Estimates from a network trained on simulations for known or invented materials (not first-principles results)

Task: estimate the ML-rev-vdW-DF2 result for intermetallic ZnGa3 (R-3m).
Answer: net magnetic moment μ 0.000 μB per atom

Task: estimate the ML-r²SCAN result for intermetallic Ca2Sn3Bi3Pd10 (Pm).
Answer: net magnetic moment μ 0.000 μB per atom

Q: What does ML-r2SCAN+U give for ZnMnF4 (zinc manganese fluoride) (C2/c)?
A: The net magnetic moment μ is 0.000 μB per atom.

Q: What does ML-r²SCAN give for ThNiRhSbAs (P4/nmm)?
A: The net magnetic moment μ is 0.000 μB per atom.